{"formula": "Zr3Ga on amorphous HfO2", "xc": "ML-DFT (r2SCAN)", "remark": "a learned potential made the glass; this method failed a lab check", "effective work function [eV]": 3.51}
{"formula": "Nb3W electrode on HfO2, interfacial oxygen 4.5 nm⁻²", "xc": "ML-DFT (r2SCAN)", "remark": "a learned potential made the glass; this method failed a lab check", "effective work function [eV]": 4.03}
{"formula": "crystalline CrTa on amorphous HfO2", "xc": "ML-DFT (r2SCAN)", "remark": "a learned potential made the glass; this method failed a lab check", "effective work function [eV]": 3.83}
{"formula": "Fe3Zr on amorphous HfO2", "xc": "ML-DFT (r2SCAN)", "remark": "a learned potential made the glass; this method failed a lab check", "effective work function [eV]": 3.72}
{"formula": "Mg3Al electrode on Al2O3", "xc": "ML-DFT (r2SCAN)", "remark": "a learned potential made the glass; this method failed a lab check", "effective work function [eV]": 3.39}
{"formula": "crystalline Tl electrode on HfSiO4, interfacial oxygen 2 nm⁻²", "xc": "ML-DFT (r2SCAN)", "remark": "a learned potential made the glass; this method failed a lab check", "effective work function [eV]": 4.77}
{"formula": "Cr3Ru on amorphous SiO2", "xc": "ML-DFT (r2SCAN)", "remark": "a learned potential made the glass; this method failed a lab check", "effective work function [eV]": 4.12}
{"formula": "crystalline InWC2 electrode on ZrO2, interfacial oxygen 4.5 nm⁻²", "xc": "ML-DFT (r2SCAN)", "remark": "a learned potential made the glass; this method failed a lab check", "effective work function [eV]": 4.10}
{"formula": "Mn electrode on ZrO2, interfacial oxygen 7 nm⁻²", "xc": "ML-DFT (r2SCAN)", "remark": "a learned potential made the glass; this method failed a lab check", "effective work function [eV]": 4.64}
{"formula": "Lu3Fe electrode on SiO2", "xc": "ML-DFT (r2SCAN)", "remark": "a learned potential made the glass; this method failed a lab check", "effective work function [eV]": 3.27}
{"formula": "crystalline NbWC2 electrode on HfO2, interfacial oxygen 4.5 nm⁻²", "xc": "ML-DFT (r2SCAN)", "remark": "a learned potential made the glass; this method failed a lab check", "effective work function [eV]": 4.16}
{"formula": "crystalline HfAlC2 electrode on HfO2, interfacial oxygen 2 nm⁻²", "xc": "ML-DFT (r2SCAN)", "remark": "a learned potential made the glass; this method failed a lab check", "effective work function [eV]": 3.56}